Estimated by a model fitted to DFT

surrogate r2SCAN+rVV10 run on Hf3Ge2(110) (P4/mbm) on top of KLaO2(0001) (R-3m) (remark: this method failed a lab check: work of separation) finished: work of separation = 0.42 J/m²
surrogate r2SCAN+rVV10 run on ZrSi2(010) (Cmcm) on top of Al2O3(11-23) (R-3c) (remark: this method failed a lab check: work of separation) finished: work of separation = 2.1 J/m²
surrogate r2SCAN+rVV10 run on Ir(111)/rutile-structured SiO2(110) (remark: this method failed a lab check: a work of adhesion's change between two substrates) finished: work of separation = 0.82 J/m²
surrogate r2SCAN+rVV10 run on Ag(111) (Fm-3m) on top of RbDyS2(0001) (R-3m) (remark: this method failed a lab check: work of separation) finished: work of separation = 0.29 J/m²
surrogate r2SCAN+rVV10 run on TaS2(0001) (P63/mmc) on top of Ag(100) (Fm-3m) finished: work of separation = 1.4 J/m²
surrogate r2SCAN+rVV10 run on Cu(100) (Fm-3m) on top of RbGeI3(100) (Pm-3m) (remark: this method failed a lab check: work of separation) finished: work of separation = 0.83 J/m²
surrogate r2SCAN+rVV10 run on Nb3Au(100) (Pm-3n) on top of Ti2AlC(0001) (P63/mmc) finished: work of separation = 4.47 J/m²
surrogate r2SCAN+rVV10 run on HfB2(10-11) (P6/mmm) on top of PbI2(0001) (P63mc) [4H polytype] (remark: this method failed a lab check: work of separation) finished: work of separation = 0.46 J/m²
surrogate r2SCAN+rVV10 run on Fd-3m TiW(111) [bcc (111)] on R-3m Sb2Te3(0001) (remark: this method failed a lab check: work of separation) finished: work of separation = 2.37 J/m²
surrogate r2SCAN+rVV10 run on Ho(10-11) (P63/mmc) on top of NbP(001) (I41md) finished: work of separation = 3.65 J/m²
surrogate r2SCAN+rVV10 run on ZrGe(001) (Pnma) on top of PtGe(011) (Pnma) finished: work of separation = 1.95 J/m²
surrogate r2SCAN+rVV10 run on HoTe(100) (Fm-3m) on top of YSi(001) (Cmcm) finished: work of separation = 1.15 J/m²
surrogate r2SCAN+rVV10 run on R-3c TeO3(01-12) on P42/nmc ZrO2(001) finished: work of separation = 2.29 J/m²
surrogate r2SCAN+rVV10 run on Pnma SrNbO3(010) on Pnma Ru2Si(001) finished: work of separation = 2.79 J/m²
surrogate r2SCAN+rVV10 run on TaN(100) (Fm-3m) on top of TaAs2(10-1) (C2/m) finished: work of separation = 1.76 J/m²
surrogate r2SCAN+rVV10 run on MgBr2(0001) (P-3m1) on top of KBrO3(11-20) (R3m) finished: work of separation = 0.18 J/m²
surrogate r2SCAN+rVV10 run on HfRu(100) (Pm-3m) on top of AgScO2(01-12) (R-3m) (remark: this method failed a lab check: work of separation) finished: work of separation = 3.48 J/m²
surrogate r2SCAN+rVV10 run on GdScO3(110) (Pnma) on top of MoS2(0001) (P63/mmc) finished: work of separation = 0.48 J/m²
surrogate r2SCAN+rVV10 run on P42/mnm CrO2(101) on Fm-3m Ir(111) finished: work of separation = 2.12 J/m²
surrogate r2SCAN+rVV10 run on NbGe2(10-10) (P6222) on top of Ga2Se3(010) (Cc) (remark: this method failed a lab check: work of separation) finished: work of separation = 1.44 J/m²
surrogate r2SCAN+rVV10 run on NbGa3(001) (I4/mmm) on top of ZrO2(110) (Fm-3m) (remark: this method failed a lab check: work of separation) finished: work of separation = 1.46 J/m²
surrogate r2SCAN+rVV10 run on Ce(001)/Ta-ended Ta2B(001) (remark: this method has passed no lab check, and failed one on pairs that react) finished: work of separation = 3.02 J/m²
surrogate r2SCAN+rVV10 run on P6/mmm SrPd5(0001) on Pnma IrGe(001) finished: work of separation = 3.45 J/m²
surrogate r2SCAN+rVV10 run on PdSb2(110) (Pa-3) on top of Nb3Au(110) (Pm-3n) finished: work of separation = 3.38 J/m²
surrogate r2SCAN+rVV10 run on HfTe3(001) (P21/m) on top of MgMoN2(0001) (P63/mmc) (remark: this method failed a lab check: work of separation) finished: work of separation = 1.37 J/m²
surrogate r2SCAN+rVV10 run on Im-3m Li(110) on I4/mmm Pr2O2Te(103) (remark: this method failed a lab check: work of separation) finished: work of separation = 0.95 J/m²
surrogate r2SCAN+rVV10 run on YbSi2(10-11) (P6/mmm) on top of AuZn(111) (Pm-3m) finished: work of separation = 1.88 J/m²
surrogate r2SCAN+rVV10 run on Pnma IrSi(101) on P6422 TaSi2(0001) finished: work of separation = 3.42 J/m²
surrogate r2SCAN+rVV10 run on Im-3m Ta(100) on R-3m BaGeF6(01-12) (remark: this method failed a lab check: work of separation) finished: work of separation = 1.29 J/m²
surrogate r2SCAN+rVV10 run on Zn(0001)/V-ended V2AlC(0001) (remark: this method has passed no lab check, and failed one on pairs that react) finished: work of separation = 3.33 J/m²
surrogate r2SCAN+rVV10 run on ErAs(100) (Fm-3m) on top of LaLuO3(001) (Pnma) (remark: this method failed a lab check: work of separation) finished: work of separation = 1.17 J/m²
surrogate r2SCAN+rVV10 run on KBr(100) (Fm-3m) on top of AlP(110) (F-43m) finished: work of separation = 0.28 J/m²